## VTe$_2$ contact to single-layer GaSe
ML-r2SCAN+rVV10 with HSE06 band edges results
remark: this method failed a lab check
electron Schottky barrier: 1.4 eV